{"compound": "HfSiO4", "space_group": "P2/c", "system": "fluorine substitutional on oxygen", "method": "ML-HSE06", "remark": "further charges may be stable", "charge-state transition level (+/0) referenced to the VBM [eV]": 5.84}
{"compound": "SrAu2S2", "space_group": "I41/amd", "system": "lanthanum substitutional on strontium", "method": "ML-HSE06", "remark": "further charges may be stable", "charge-state transition level (+/0) referenced to the VBM [eV]": 2.32}
{"compound": "AgCd2AlO4", "space_group": "I-42m", "system": "strontium substitutional on silver", "method": "ML-HSE06", "remark": "further charges may be stable", "charge-state transition level (+/0) referenced to the VBM [eV]": 1.32}
{"compound": "RhSbP", "space_group": "P21/c", "system": "arsenic substitutional on phosphorus", "method": "ML-HSE06", "remark": "further charges may be stable", "charge-state transition level (+/0) referenced to the VBM [eV]": 0.01}
{"compound": "AgAlTeSe", "space_group": "I212121", "system": "europium substitutional on silver", "method": "ML-HSE06", "remark": "further charges may be stable", "charge-state transition level (+/0) referenced to the VBM [eV]": 1.93}
{"compound": "Cu2CdGeTe2Se2", "space_group": "C2", "system": "samarium substitutional on cadmium", "method": "ML-r2SCAN+rVV10 with HSE06 band edges", "remark": "further charges may be stable; 4f levels left out", "charge-state transition level (+/0) referenced to the VBM [eV]": 0.76}
{"compound": "Ag2HgSiS4", "space_group": "Pmn21", "system": "phosphorus substitutional on silicon", "method": "ML-HSE06", "remark": "further charges may be stable", "charge-state transition level (+/0) referenced to the VBM [eV]": 1.65}
{"compound": "B", "space_group": "Pnnm", "system": "Al on B's site", "method": "ML-HSE06", "remark": "further charges may be stable", "charge-state transition level (+/0) referenced to the VBM [eV]": 0.81}
{"compound": "InSbO4", "space_group": "P21/c", "system": "tin substitutional on indium", "method": "ML-r2SCAN with HSE06 band edges", "remark": "further charges may be stable", "charge-state transition level (+/0) referenced to the VBM [eV]": 2.71}
{"compound": "Sr3In2P4", "space_group": "Pnnm", "system": "lanthanum substitutional on strontium", "method": "ML-r2SCAN+rVV10 with HSE06 band edges", "remark": "further charges may be stable", "charge-state transition level (+/0) referenced to the VBM [eV]": 1.33}
{"compound": "Sr2CaWO6", "space_group": "P21/c", "system": "Pr on Sr's site", "method": "ML-r2SCAN with HSE06 band edges", "remark": "further charges may be stable; 4f levels left out", "charge-state transition level (+/0) referenced to the VBM [eV]": 3.91}
{"compound": "InGaSb2", "space_group": "I-42d", "system": "O on Sb's site", "method": "ML-HSE06", "remark": "further charges may be stable", "charge-state transition level (+/0) referenced to the VBM [eV]": 0.35}
{"compound": "AlSnTaO6", "space_group": "P321", "system": "tantalum interstitial", "method": "ML-HSE06", "remark": "further charges may be stable", "charge-state transition level (+/0) referenced to the VBM [eV]": 4.32}
{"compound": "Ca4ZrN4", "space_group": "P-1", "system": "niobium substitutional on zirconium", "method": "ML-DD-RSH-CAM", "remark": "further charges may be stable", "charge-state transition level (+/0) referenced to the VBM [eV]": 2.63}
{"compound": "GaF3", "space_group": "R-3c", "system": "selenium substitutional on fluorine", "method": "ML-r2SCAN with HSE06 band edges", "remark": "further charges may be stable", "charge-state transition level (+/0) referenced to the VBM [eV]": 3.67}
{"compound": "CdAlAsSe", "space_group": "R3m", "system": "bismuth substitutional on aluminum", "method": "ML-DD-RSH-CAM", "remark": "further charges may be stable", "charge-state transition level (+/0) referenced to the VBM [eV]": 1.10}
{"compound": "HfS2", "space_group": "Fd-3m", "system": "chlorine substitutional on sulfur", "method": "ML-HSE06", "remark": "further charges may be stable", "charge-state transition level (+/0) referenced to the VBM [eV]": 1.40}
{"compound": "cubic Mg3P2", "system": "oxygen substitutional on phosphorus", "method": "ML-r2SCAN with HSE06 band edges", "remark": "further charges may be stable", "charge-state transition level (+/0) referenced to the VBM [eV]": 2.00}
{"compound": "Ga4SnS4", "space_group": "Pa-3", "system": "tin vacancy", "method": "ML-r2SCAN with HSE06 band edges", "remark": "further charges may be stable", "charge-state transition level (+/0) referenced to the VBM [eV]": 0.79}
{"compound": "Li3PSe4", "space_group": "Pmn21", "system": "phosphorus interstitial", "method": "ML-r2SCAN+rVV10 with HSE06 band edges", "remark": "further charges may be stable", "charge-state transition level (+/0) referenced to the VBM [eV]": 1.24}
{"compound": "SmPS4", "space_group": "I41/acd", "system": "iodine substitutional on sulfur", "method": "ML-HSE06", "remark": "further charges may be stable; 4f levels left out", "charge-state transition level (+/0) referenced to the VBM [eV]": 2.08}
{"compound": "LuBiSe3", "space_group": "I41/a", "system": "manganese substitutional on bismuth", "method": "ML-HSE06", "remark": "further charges may be stable", "charge-state transition level (+/0) referenced to the VBM [eV]": 0.01}
{"compound": "Cs4Mg3Br10", "space_group": "Pm", "system": "Fe on Mg's site", "method": "ML-r2SCAN with HSE06 band edges", "remark": "further charges may be stable", "charge-state transition level (+/0) referenced to the VBM [eV]": 1.66}
{"compound": "AlGa2As3", "space_group": "Cc", "system": "arsenic-on-aluminum antisite defect", "method": "ML-r2SCAN+rVV10 with HSE06 band edges", "remark": "further charges may be stable", "charge-state transition level (+/0) referenced to the VBM [eV]": 0.95}
{"compound": "Mg3ZnO4", "space_group": "Cm", "system": "aluminum substitutional on zinc", "method": "ML-r2SCAN with HSE06 band edges", "remark": "further charges may be stable", "charge-state transition level (+/0) referenced to the VBM [eV]": 4.22}
{"compound": "BaCa2GaO4F", "space_group": "I4/mcm", "system": "fluorine vacancy", "method": "ML-HSE06", "remark": "further charges may be stable", "charge-state transition level (+/0) referenced to the VBM [eV]": 3.89}
{"compound": "Mg2ZnS2Se", "space_group": "Cmc21", "system": "aluminum substitutional on magnesium", "method": "ML-r2SCAN+rVV10 with HSE06 band edges", "remark": "further charges may be stable", "charge-state transition level (+/0) referenced to the VBM [eV]": 3.73}
{"compound": "Zn2SeS", "space_group": "P-4m2", "system": "aluminum substitutional on zinc", "method": "ML-HSE06", "remark": "further charges may be stable", "charge-state transition level (+/0) referenced to the VBM [eV]": 2.74}
{"compound": "LaTaO4", "space_group": "I41/a", "system": "tungsten substitutional on tantalum", "method": "ML-HSE06", "remark": "further charges may be stable", "charge-state transition level (+/0) referenced to the VBM [eV]": 4.31}
{"compound": "SrBe2N2", "space_group": "I4/mcm", "system": "Cu on Be's site", "method": "ML-r2SCAN with HSE06 band edges", "remark": "further charges may be stable", "charge-state transition level (+/0) referenced to the VBM [eV]": 0.77}
{"compound": "CaV2O6", "space_group": "C2/m", "system": "F on O's site", "method": "ML-r2SCAN with HSE06 band edges", "remark": "further charges may be stable", "charge-state transition level (+/0) referenced to the VBM [eV]": 2.58}
{"compound": "CaSiN2", "space_group": "Cmce", "system": "Si vacancy", "method": "ML-HSE06", "remark": "further charges may be stable", "charge-state transition level (+/0) referenced to the VBM [eV]": 1.56}